{"formula": "glassy Si0.71Hf0.29O0.8N0.8", "xc": "ML-r2SCAN+rVV10", "remark": "a learned potential made the glass", "material density [g/cm3]": 4.91}
{"formula": "Pt2In3", "sg": "P-3m1", "case": "(01-11) slab", "xc": "ML-RPBE", "RPBE ΔE_ads(*H) [eV]": 0.16}
{"formula": "NbRh5Hg4", "sg": "P4/mmm", "xc": "ML-DFT-r2SCAN", "predicted VBM–CBM gap [eV]": 0.00}
{"formula": "Cu2HgSnS4", "sg": "Pmn2_1", "case": "(120) slab, from the bulk band edges", "xc": "ML-DFT-r2SCAN", "E_vac − E_VBM [eV]": 5.15}
{"formula": "GeIrO4", "sg": "P3_221", "case": "vanadium-on-Ir substitution", "xc": "ML-DFT-HSE06", "remark": "further charges may be stable", "donor level (1+/0) above E_v [eV]": 0.41}
{"formula": "Pb4Ir4O13", "sg": "F-43m", "xc": "ML-DFT-r2SCAN", "predicted VBM–CBM gap [eV]": 0.00}
{"formula": "AlZnAs3Se3S", "sg": "Pmn2_1", "xc": "ML-DFT-r2SCAN", "isotropic average of the lattice thermal conductivity tensor at 300 K without isotopic disorder (phonon Boltzmann equation, r2SCAN meta-GGA) [W/m-K]": 4.4}
{"formula": "interface of BaHf0.25Ti0.75O3 with KNbO3 grown on SrSnO3(001)", "xc": "an ML model of a dielectric-dependent hybrid with spin–orbit coupling", "remark": "this method failed a lab check", "barrier height for electrons going from the first layer to the second layer [eV]": -0.46}
{"formula": "Fe7Ag", "sg": "Fmmm", "xc": "ML-DFT-r2SCAN", "ħω_p [eV]": 5.72}
{"formula": "Pd13Cu19", "sg": "Fm-3m", "xc": "ML-DFT-r2SCAN", "ΔH_f [eV per atom]": -0.10}
{"formula": "Sr2Fe2CuB4Ru2Pt", "sg": "Cmmm", "xc": "ML-DFT-r2SCAN", "predicted VBM–CBM gap [eV]": 0.00}
{"formula": "trigonal SiO2(10-10) covered by AlGaAs2(001) [zincblende (100)], coincidence cell 3", "xc": "ML-r2SCAN+rVV10 with HSE06 band edges", "barrier height for holes going from the film to the substrate [eV]": 3.60}